# A fitted model's guesses for real and hypothetical materials

Calculations on K₃FCl₂ in Immm, orthorhombic with ML-r2SCAN+rVV10 shifted to the HSE06 gap yield a theoretical maximum power conversion efficiency of a 0.5 μm thick solar cell from direct absorption of 0.0 %. With ML-r2SCAN+rVV10 shifted to the HSE06 gap, we obtain for PdCs₂Br₄F₂ in I4/mmm, tetragonal a theoretical maximum power conversion efficiency of a 0.5 μm thick solar cell from direct absorption of 10.9 %. Calculations on SmKTeSe in R3m, rhombohedral with ML-r2SCAN+rVV10 shifted to the HSE06 gap yield a theoretical maximum power conversion efficiency of a 0.5 μm thick solar cell from direct absorption of 4.2 %. With ML-r2SCAN shifted to the HSE06 gap, we obtain for TlCsF₂ in Pmc2₁, orthorhombic a theoretical maximum power conversion efficiency of a 0.5 μm thick solar cell from direct absorption of 0.1 %. Calculations on C₆H₁₀CuN₂O₈ in C2/c, monoclinic with ML-r2SCAN+U+rVV10 shifted to the HSE06 gap yield a theoretical maximum power conversion efficiency of a 0.5 μm thick solar cell from direct absorption of 0.1 %. With ML-r2SCAN+U+rVV10 shifted to the HSE06 gap, we obtain for Mn₂CdI₆ in P1, triclinic a theoretical maximum power conversion efficiency of a 0.5 μm thick solar cell from direct absorption of 0.8 %. Calculations on In₂SrBaSe₅ in P2₁/c, monoclinic with ML-r2SCAN shifted to the HSE06 gap yield a theoretical maximum power conversion efficiency of a 0.5 μm thick solar cell from direct absorption of 15.9 %. With ML-r2SCAN+U shifted to the HSE06 gap, we obtain for MnMg₂Hf₃F₁₃ in P312, trigonal a theoretical maximum power conversion efficiency of a 0.5 μm thick solar cell from direct absorption of 2.7 %. With ML-r2SCAN+rVV10 shifted to the HSE06 gap, we obtain for Nb₂Te₆I in P2₁/c, monoclinic a theoretical maximum power conversion efficiency of a 0.5 μm thick solar cell from direct absorption of 21.3 %. Calculations on Sr2CaCrO6 in Fm-3m with ML-r2SCAN+U shifted to the HSE06 gap yield a theoretical maximum power conversion efficiency of a 0.5 μm thick solar cell from direct absorption of 22.5 %. Calculations on NaSe in P1̄, triclinic with ML-r2SCAN shifted to the HSE06 gap yield a theoretical maximum power conversion efficiency of a 0.5 μm thick solar cell from direct absorption of 22.6 %. With ML-r2SCAN shifted to the HSE06 gap, we obtain for Ba2NdTaO6 in C2/m a theoretical maximum power conversion efficiency of a 0.5 μm thick solar cell from direct absorption of 0.0 %. Calculations on Mg₃₉PbO₄₀ in Fmmm, orthorhombic with ML-r2SCAN shifted to the HSE06 gap yield a theoretical maximum power conversion efficiency of a 0.5 μm thick solar cell from direct absorption of 0.0 %. Calculations on CsGdCaS3 in Cmcm with ML-r2SCAN+U shifted to the HSE06 gap yield a theoretical maximum power conversion efficiency of a 0.5 μm thick solar cell from direct absorption of 0.5 %. Calculations on Ca(BF4)2 in P42/m with ML-r2SCAN shifted to the HSE06 gap yield a theoretical maximum power conversion efficiency of a 0.5 μm thick solar cell from direct absorption of 0.0 %. With ML-r2SCAN+rVV10 shifted to the HSE06 gap, we obtain for B₄O₅S in P4̄m2, tetragonal a theoretical maximum power conversion efficiency of a 0.5 μm thick solar cell from direct absorption of 0.0 %.